Estimated by a model fitted to DFT

We ran surrogate r2SCAN+rVV10 on a film of HoTl (100) on BaSe (100) (remark: this method failed a lab check: work of separation) and found that its ideal work of separation is 0.95 J/m2. We ran surrogate r2SCAN+rVV10 on Fd-3m LiGa(111) on P63/mmc Mg(10-11) and found that its ideal work of separation is 0.9 J/m2. When P42/mnm MgF2(110) on P63/mmc BaNiO3(10-10) is calculated with surrogate r2SCAN+rVV10, the ideal work of separation is 0.38 J/m2. We ran surrogate r2SCAN+rVV10 on a film of Pm (0001) on TmTl (110) and found that its ideal work of separation is 2.07 J/m2. We ran surrogate r2SCAN+rVV10 on P63/mmc Ti(0001) on Im-3m Nb(110) and found that its ideal work of separation is 4.43 J/m2. When Im-3m Mo(100) on R-3m RbLaO2(0001) is calculated with surrogate r2SCAN+rVV10 (remark: this method failed a lab check: work of separation), the ideal work of separation is 0.33 J/m2. When Fm-3m Rb2O(111) on Fm-3m ZrO2(111) is calculated with surrogate r2SCAN+rVV10, the ideal work of separation is 0.42 J/m2. When a film of TaTe4 (100) on SiC2N4 (100) is calculated with surrogate r2SCAN+rVV10 (remark: this method failed a lab check: work of separation), the ideal work of separation is 0.63 J/m2. We ran surrogate r2SCAN+rVV10 on a film of ThRh3 (110) on AlF3 (10-14) (remark: this method failed a lab check: work of separation) and found that its ideal work of separation is 1.16 J/m2. When a film of PrB6 (111) on TiTe2 (0001) is calculated with surrogate r2SCAN+rVV10, the ideal work of separation is 0.5 J/m2. When a film of TiSe (10-10) on CrO2 (101) is calculated with surrogate r2SCAN+rVV10, the ideal work of separation is 1.36 J/m2. When a film of InTe (100) on V2GaC (0001) is calculated with surrogate r2SCAN+rVV10, the ideal work of separation is 2.45 J/m2. We ran surrogate r2SCAN+rVV10 on a film of Pa (101) on TiAl (001) and found that its ideal work of separation is 3.59 J/m2. We ran surrogate r2SCAN+rVV10 on a film of Ta2Si (211) on WSi2 (001) and found that its ideal work of separation is 3.88 J/m2. When a film of BaAg5 (10-10) on ZrN (100) is calculated with surrogate r2SCAN+rVV10, the ideal work of separation is 1.46 J/m2. When a film of AlTi4N3 (0001) on Ta2N (10-10) is calculated with surrogate r2SCAN+rVV10, the ideal work of separation is 4.42 J/m2. We ran surrogate r2SCAN+rVV10 on P4/mmm NbRu(101) on F-43m AlSb(100) (remark: this method failed a lab check: work of separation) and found that its ideal work of separation is 2.57 J/m2. When a film of YCo5 (10-10) on TbAs (100) is calculated with surrogate r2SCAN+rVV10, the ideal work of separation is 2.53 J/m2. When a film of Ho (0001) on TaN (10-10) (P-6m2) is calculated with surrogate r2SCAN+rVV10, the ideal work of separation is 3.36 J/m2. We ran surrogate r2SCAN+rVV10 on a film of YH2 (111) on tetragonal MoO2 (101) and found that its ideal work of separation is 2.39 J/m2. When Pm-3m YbHg(111) on Fd-3m LaRh2(111) is calculated with surrogate r2SCAN+rVV10, the ideal work of separation is 2.47 J/m2. We ran surrogate r2SCAN+rVV10 on a film of Nb3Au (110) on Lu2Ti2O7 (110) (remark: this method failed a lab check: work of separation) and found that its ideal work of separation is 1.97 J/m2. When a film of rhombohedral GeTe (11-20) on InAs (110) is calculated with surrogate r2SCAN+rVV10, the ideal work of separation is 0.8 J/m2. We ran surrogate r2SCAN+rVV10 on Cmcm SrSn(111) on P-3m1 SnS2(0001) (remark: this method failed a lab check: work of separation) and found that its ideal work of separation is 1.03 J/m2. We ran surrogate r2SCAN+rVV10 on a film of Na2S5 (110) on LaLuO3 (001) and found that its ideal work of separation is 0.79 J/m2. We ran surrogate r2SCAN+rVV10 on a film of CuGaS2 (110) on Lu2Sn2O7 (110) and found that its ideal work of separation is 0.91 J/m2. When a film of Pd16S7 (110) on YSb (100) is calculated with surrogate r2SCAN+rVV10, the ideal work of separation is 2.01 J/m2. When a film of Ag (111) on hexagonal YSi2 (10-11) is calculated with surrogate r2SCAN+rVV10, the ideal work of separation is 1.68 J/m2. We ran surrogate r2SCAN+rVV10 on a film of K2Se3 (110) on MgGeN2 (100) and found that its ideal work of separation is 0.66 J/m2. When Cu(001) on V-ended V3Si(001) (A15 structure) is calculated with surrogate r2SCAN+rVV10 (remark: this method has passed no lab check, and failed one on pairs that react), the ideal work of separation is 3.73 J/m2. We ran surrogate r2SCAN+rVV10 on Pnna BiTaO4(110) on P63mc AlN(10-10) and found that its ideal work of separation is 1.9 J/m2. We ran surrogate r2SCAN+rVV10 on a film of Nb3Pt (110) on MoC (11-20) and found that its ideal work of separation is 4.8 J/m2.